Estimated by a model fitted to DFT

formula & symmetry & case & method & result \\
\hline
monoclinic HfO2 & P21/c & interstitial Li next to interstitial O & estimated HSE06 & binding energy (positive if they attract) (Fermi level at the host's own trapped hole's level) -0.85 eV \\
theta-Al2O3 & - & complex of a C_O substitution and zinc substituting for aluminum & ML-estimated HSE06 & complex binding energy with E_F at the valence band's top 2.9 eV \\